Approximate values from a learned model for real and hypothetical materials:

rhombohedral Mg-Zn-Ga-Cu compound Mg3Zn10Ga3Cu3 (R3m) was studied in ML-r2SCAN, where its reflectance (450 nm) equals 76.3 %.